Properties predicted by machine learning for possibly hypothetical materials

formula & space group & case & functional & remark & result \\
\hline
LaWSbO6 & R-3 & - & ML-r2SCAN & - & estimated band-gap energy 2.61 eV \\
hexagonal Nb2GaC(0001)/monoclinic GdTaO4(001) stack & - & - & ML-r2SCAN+rVV10 with HSE06 band edges & this method failed a lab check; 4f levels left out & n-SBH 1.37 eV \\
amorphous SiO2/HfO2 gate stack with 50% Sc–50% Tl oxide dipole layer & - & - & ML-r2SCAN & a learned potential made the glass; this method failed a lab check; the HfO2 is largely crystalline & ΔV_th -0.715 V \\
(21-30)-oriented U5Bi3 surface & P63/mcm & - & ML-r2SCAN+rVV10 & - & workfunction 3.69 eV \\
amorphous Hf51Ti30W19 oxide & - & - & ML-r2SCAN+rVV10 & a learned potential made the glass & mass per unit volume 7.11 g/cm3 \\
Nb2SeS2 & P-3m1 & - & ML-r2SCAN+rVV10 & - & bulk modulus 58 GPa \\
trigonal Ag2BaS2(0001)/hexagonal WS2(0001) & - & - & ML-r2SCAN+rVV10 with HSE06 band edges & - & valence band discontinuity ΔE_v (positive if higher in Ag2BaS2) 0.26 eV \\
Fm-3m Li2O(111) on I4/mmm Sr2TiO4(001), fit 2 & - & - & ML-r2SCAN+rVV10 with HSE06 band edges & - & valence band discontinuity ΔE_v (positive if higher in Li2O) -0.16 eV \\
C6H4N2O2Se & P21/c & - & ML-r2SCAN+rVV10 & - & effective mass (holes) 4.1 mₑ \\
single-layer SnSe contacted by Pb(100) & - & - & ML-r2SCAN+rVV10 & - & energy per unit area to separate the interface into unrelaxed slabs 0.48 J m⁻² \\
MgBe3Te2Se2 & Pmn21 & - & ML-r2SCAN & - & isotopically pure average lattice thermal conductivity at 300 K (r2SCAN, BTE) 21.9 W m-1 K-1 \\
CaSiO3 & Pnma & strontium on the calcium site, in the growth that favours it most & ML-r2SCAN with HSE06 band edges & further charges may be stable & formation energy ΔE_f with the Fermi level at the center of the bandgap 0.51 eV \\
melt-quenched amorphous TeO2-ZnO-Bi2O3 (molar ratio 71:19.7:9.3) & - & - & ML-r2SCAN with HSE06's shift & a learned potential made the glass; this method failed a lab check & estimated Tauc gap 3.65 eV \\
(110)-oriented Be2SiS4 surface & I-42m & - & ML-r2SCAN+rVV10 & - & VBM depth below vacuum 6.77 eV \\
Sc3AgN & C2/c & - & ML-r2SCAN & - & room-temperature resistivity 92 uOhm cm \\
Er6C3Te2 & P-3m1 & - & ML-r2SCAN & - & bulk modulus 85 GPa \\
Ir5Pt3 & R-3m & - & ML-r2SCAN & - & bulk modulus 331 GPa \\
Sr in Ti at 500 K & - & - & ML-r2SCAN & - & ΔG_seg at grain boundaries -0.50 eV \\
(110)-oriented Mn2Ni3 surface & C2/m & - & ML-r2SCAN & - & workfunction 4.05 eV \\
MgIr2Sb3 & Cmmm & - & ML-r2SCAN & - & estimated band-gap energy 0.00 eV \\
Ca6Mg6In3Cu2Au & R-3m & - & ML-r2SCAN & - & rigidity modulus 24.8 GPa \\
hexagonal Lu(0001)/rhombohedral YOF(0001) stack & - & - & ML-r2SCAN+rVV10 with HSE06 band edges & this method failed a lab check & n-SBH 1.33 eV \\
Li5Bi3N & P63/mcm & - & ML-r2SCAN+rVV10 & - & rigidity modulus 15.7 GPa \\
C8H8N6NiS2 & P21/c & - & ML-r2SCAN+rVV10 & - & average electron effective mass 10.4 mₑ \\